Within ML-r2SCAN, Al and Au on each other's sites in AgAuAl in P63/mmc (charge: 0) is found to have an energy cost of swapping two nearby atoms of 0.84 eV.
Within ML-r2SCAN, the Ag–Nb exchange defect in Ag3Nb4S8 in Cm (charge: 0) is found to have an energy cost of swapping two nearby atoms of 2.99 eV.
Within ML-r2SCAN+rVV10, B and Pb on each other's sites in Pb2B2S5 in P41212 (charge: 0) is found to have an energy cost of swapping two nearby atoms of 2.88 eV.
Within ML-r2SCAN, the Cu–Ta exchange defect in Cu3TaPo3S in R3m (charge: 0) is found to have an energy cost of swapping two nearby atoms of 2.94 eV.